Machine-learning estimates, not calculations

germanium [No. 227], diffusion of interstitial Sb, diamond-cubic, 1+ charge state / ML-predicted HSE06 hybrid DFT / migration barrier 0.99 eV
indium(III) phosphide [No. 216], diffusion of interstitial W, zinc-blende, neutral charge state / ML-estimated r2SCAN meta-GGA / migration barrier 1.1 eV
tantalum mononitride [No. 187], N-vacancy-assisted migration of N-site Ru, WC-type / ML-r2SCAN meta-GGA / migration barrier 4.88 eV
carborundum [No. 186], Si-vacancy-assisted migration of Si-site Cr, 4H, 1- charge state / ML-predicted HSE06 hybrid DFT / migration barrier 4.21 eV
BeO [P63mc], Au migration by the interstitial mechanism, wurtzite, charge -1 / ML-estimated r2SCAN meta-GGA / migration barrier 0.95 eV
GaP [F-43m], Sn migration by the interstitial mechanism, zinc-blende, charge 0 / ML-HSE06 hybrid DFT / migration barrier 0.89 eV
disilicon dinitride oxide [No. 36], N-vacancy-assisted migration of N-site C, orthorhombic, 2+ charge state / surrogate HSE06 hybrid DFT / migration barrier 3.98 eV
lithium metatantalate [No. 161], O-vacancy-assisted migration of O-site N, rhombohedral, 1- charge state / estimated r2SCAN meta-GGA / migration barrier 3.32 eV
ZnTe [F-43m], Sb migration by the interstitial mechanism, zinc-blende, charge +3 / ML-predicted r2SCAN meta-GGA / migration barrier 1.16 eV
aluminium oxide [No. 167], diffusion of interstitial Nb, corundum, 3+ charge state / ML-r2SCAN meta-GGA / migration barrier 3.47 eV
zinc(II) oxide [No. 186], diffusion of interstitial Ru, wurtzite, 4+ charge state / ML-estimated r2SCAN meta-GGA / migration barrier 1.54 eV
boron nitride [No. 194], diffusion of interstitial Se, hexagonal, neutral charge state / surrogate HSE06 hybrid DFT / migration barrier 0.15 eV
boron monoarsenide [No. 216], B-vacancy-assisted migration of B-site Ge, zinc-blende, neutral charge state / ML-r2SCAN meta-GGA / migration barrier 3.92 eV
ZnSe [F-43m], Si migration by the interstitial mechanism, zinc-blende, charge +4 / ML-estimated r2SCAN meta-GGA / migration barrier 1.72 eV
germanium oxide [No. 152], diffusion of interstitial Cd, α-quartz, neutral charge state / ML-HSE06 hybrid DFT / migration barrier 0.35 eV
gallium(III) nitride [No. 186], N-vacancy-assisted migration of N-site Cl, wurtzite, 3+ charge state / estimated r2SCAN meta-GGA / migration barrier 3.9 eV
magnesia [No. 225], diffusion of interstitial Lu, rock-salt, 3+ charge state / estimated r2SCAN meta-GGA / migration barrier 3.38 eV
scandium(III) oxide [No. 206], diffusion of interstitial Fe, bixbyite, 1+ charge state / ML-estimated r2SCAN meta-GGA / migration barrier 1 eV
titanium mononitride [No. 225], N-vacancy-assisted migration of N-site P, rock-salt / surrogate r2SCAN meta-GGA / migration barrier 3.76 eV
indium sesquioxide [No. 206], In-vacancy-assisted migration of In-site Mn, bixbyite, 2- charge state / ML-r2SCAN meta-GGA / migration barrier 2.24 eV
aluminium nitride [No. 186], diffusion of interstitial Mo, wurtzite, 3+ charge state / surrogate r2SCAN meta-GGA / migration barrier 2.23 eV
aluminium arsenide [No. 216], As-vacancy-assisted migration of As-site I, zinc-blende, 1- charge state / estimated r2SCAN meta-GGA / migration barrier 3.02 eV
ZrO2 [P42/nmc], As migration by the vacancy mechanism, tetragonal, on O's site, paired with a vacancy of O, charge -1 / ML-predicted r2SCAN meta-GGA / migration barrier 3.1 eV
hafnium dioxide [No. 14], Hf-vacancy-assisted migration of Hf-site C, monoclinic, 4- charge state / ML-predicted r2SCAN meta-GGA / migration barrier 2.11 eV
cadmium(II) telluride [No. 216], diffusion of interstitial Ti, zinc-blende, 3+ charge state / ML-estimated HSE06 hybrid DFT / migration barrier 1.24 eV
stannic oxide [No. 136], diffusion of interstitial Pd, rutile, 4+ charge state / ML-r2SCAN meta-GGA / migration barrier 1.67 eV
cobalt metal [No. 194], Co-vacancy-assisted migration of Co-site Cd, hcp / surrogate r2SCAN meta-GGA / migration barrier 0.96 eV
titania [No. 136], diffusion of interstitial Co, rutile, 1+ charge state / ML-predicted r2SCAN meta-GGA / migration barrier 0.74 eV
platinum [No. 225], Pt-vacancy-assisted migration of Pt-site Pd, fcc / ML-predicted r2SCAN meta-GGA / migration barrier 1.39 eV
La2O3 [P-3m1], S migration by the interstitial mechanism, hexagonal, charge 0 / ML-predicted HSE06 hybrid DFT / migration barrier 0.96 eV
elemental silver [No. 225], Ag-vacancy-assisted migration of Ag-site Zr, fcc / estimated r2SCAN meta-GGA / migration barrier 0.7 eV
ZnS [F-43m], Pd migration by the interstitial mechanism, zinc-blende, charge 0 / surrogate r2SCAN meta-GGA / migration barrier 0.57 eV